* Ba2ZnO2Cl2 (C2/m): ML-DFT-r2SCAN formation energy per atom -2.57 eV/atom